This document contains no calculations or measurements, only machine-learned estimates of what each named method would give. Some random noise has been added.

Property: segregation energy (dopant energy at the best interface site minus that inside the semiconductor); system: an extra F atom between lattice sites at the SiGe (001) face beneath a layer of Ca (fcc) (remark: an idealized interface); ML-r2SCAN meta-GGA value: -4.5 eV.
For La on Ge's site next to vanadium on Ge's site in zinc-blende SiGe (F-43m, an ordered alloy), we find the ML-HSE06 hybrid DFT binding energy of the complex for neutral defects (positive means attraction) to be 2.3 eV.
System: Sb on Ge's site next to interstitial Li in diamond-cubic Ge (Fd-3m); functional: ML-HSE06 hybrid DFT; pairing energy (neutral defects, energy released on pairing): 0.6 eV.
Using ML-HSE06 hybrid DFT, we find that the interstitial-to-cluster binding energy for the defect in diamond-cubic Ge (Fd-3m) made by adding interstitial W to a monovacancy with three Bi substituted in its first shell (remark: all defects neutral) is 1.6 eV.
The ML-r2SCAN meta-GGA number for the segregation energy (energy change on moving the dopant from inside the semiconductor to its most stable interface site) of one Au atom in an interstitial position at the interface that Ge (001) forms with TaNi2Ga (remark: an idealized interface) is about -1.6 eV.
The ML-r2SCAN meta-GGA functional places the bulk-to-interface transfer energy (dopant energy at the best interface site minus that in the semiconductor) for RhSn on Si (111) with substitutional Al at the interface (remark: an idealized interface) at -1.7 eV.
Applied to the (Coᵢ–Sn_B) defect complex in boron nitride (F-43m, no. 216), ML-HSE06 hybrid DFT gives the pairing energy (energy cost of separating the pair) for neutral pair from neutral constituents as about 1.3 eV.
The table lists the ML-r2SCAN+rVV10 work of separation (relaxed, with the impurity staying on whichever surface gives the lower energy) for a film of Au (111) on Nb2O5 (111) with a sheet density of 7.9e14 B atoms per cm² at the interface (remark: this method failed a lab check: a work of adhesion's change between two substrates) as about 1.39 J m⁻².
Next is interstitial Co at the buried interface of Yb (fcc)-covered Si (001) (remark: an idealized interface), where ML-r2SCAN meta-GGA puts the segregation energy (energy change on moving the dopant from inside the semiconductor to its most stable interface site) at about -1.9 eV.
Next is an oxygen monovacancy complexed with substitutional bromine on the oxygen site in tetragonal SrTiO3 (I4/mcm, tetragonal), where ML-HSE06 hybrid DFT puts the pair binding energy (positive means attraction) for neutral pair from neutral constituents at about 0.2 eV.
Property: interfacial segregation energy (energy at the preferred interface site, taking the semiconductor interior as zero); system: a single Co interstitial at the interface of NbC on Si (001) (remark: an idealized interface); ML-r2SCAN meta-GGA value: about -3.08 eV.
